Estimated by a model fitted to DFT

Formula & Functional & Separation work [J/m^2] \\
\hline
P42/n Zr3Si(110) on Cmce CoGe2(201) & surrogate r2SCAN+rVV10 & 3.99 \\